Estimates, from a fitted model

# ML-estimated band gap E_g [electron-volts]; ML-estimated melting point [K]; ML-estimated heat of formation [eV/atom]
Sn$_{0.98}$Mo$_{0.02}$S$_2$: 2.10 1038 -0.52
Rb$_6$CoS$_4$: 1.90 1047 -1.15
Li$_2$B$_{29}$: 1.14 2016 -0.17
Rb$_2$LaHoS$_4$: 3.74 1800 -2.13
BaCaSi0.85Pb0.15O4: 4.48 1949 -3.22
HoIn$_{0.24}$Cr$_{0.76}$O$_3$ (Pnma, no. 62): 3.17 2412 -3.13
ZnI1.75Br0.25O6: 3.88 679 -0.63
La$_3$Mn$_3$InO$_{12}$: 2.02 1842 -2.74
Ca$_4$Sc$_6$Te$_8$S$_{12}$Hg$_7$: 1.35 1300 -1.29
Ba$_2$InSb$_{0.9}$Bi$_{0.1}$Te$_5$: 1.21 1073 -1.04
ZrCr$_{0.08}$W$_{1.92}$O$_8$: 3.85 1737 -2.59
Ca$_{0.2}$Sr$_{0.8}$Zn$_2$N$_2$ (P$\bar{3}$m1, no. 164): 1.72 1561 -0.53
Fe$_2$SiO$_{0.32}$Se$_{3.68}$: 1.14 1183 -0.54
Ni$_{0.0388}$Mg$_{0.9312}$Ga$_{1.98}$O$_4$: 4.67 2110 -2.51
Lu0.34Y0.66VO4 (I41/amd): 3.68 2034 -3.17
Gd$_{0.9}$Dy$_{0.1}$H$_2$NO$_5$: 4.88 865 -1.60
LaO12P4Rb: 7.80 1224 -2.79
In0.56Sn0.44Te: 0.48 854 -0.35
CsGeBiS3.6Se0.4: 1.81 972 -0.72
In$_{1.9}$Ga$_{0.1}$O$_3$ (Ia$\bar{3}$, no. 206): 3.29 2057 -1.93
Te$_{0.08}$CdS$_{0.92}$: 2.20 1557 -0.75
CuGa$_{0.51}$In$_{0.49}$Te$_2$: 1.13 1062 -0.35
CsScTe2.9Se0.1O8: 3.78 1185 -1.83
HgGa2Se2S2: 2.38 1207 -0.67
NaCd$_2$Ag$_3$S$_5$: 1.67 1036 -0.50
Ca$_6$AlHRuO$_{10}$: 1.79 1780 -2.83
CaCeN2: 1.95 2101 -1.56
TaAg3S4: 2.61 1109 -0.54
Ni$_2$Mo$_{1.2}$Ti$_{1.8}$O$_8$: 1.84 1695 -2.29
Ba$_2$LuSbO$_6$ (Fm$\bar{3}$m, no. 225): 4.34 2529 -3.04
Ca$_{0.92}$Cu$_{0.08}$O: 3.47 2389 -3.08
LiAs0.72Ta0.28O3: 4.47 1218 -2.14